# Predictions of a model fitted to DFT (not calculations)

At the ML-r²SCAN+rVV10 with HSE06 band edges level, a film of Al(001) on NaCl(110) (rock salt type) shows an electron barrier of 2.66 eV.
According to ML-r²SCAN+rVV10 with HSE06 band edges, a film of Os(0001) on YAlO3(100) (orthorhombic perovskite type) has an electron barrier of 3.53 eV.
According to ML-PBEsol+SOC, HfURe2Pt2 in P-4m2 has a resistivity at 300 K of 79 μΩ cm.
At the ML-r²SCAN level, Mg2Sc2Po5 in P42/m, tetragonal shows a formation energy of -0.89 eV/atom.